These calculated values have been blurred a little, so none is exact

approximate HSE06 gives the N vacancy in the first coordination shell of Y substituting for Al in wurtzite AlN a binding energy of the -2 complex of 2.42 eV.
approximate HSE06 gives a nearest-neighbor pair of silicon replacing an aluminum atom and a Si_Al substitution in rhombohedral LaAlO3 (R-3c) a binding energy (positive if they attract) (between neutral defects) of -0.06 eV.